# Output of a DFT surrogate (not calculations)

Within ML-DFT (r2SCAN), Hf2ScGePt13 [P63/mmc] is found to have a lowest Drude plasma frequency of 2.4 eV.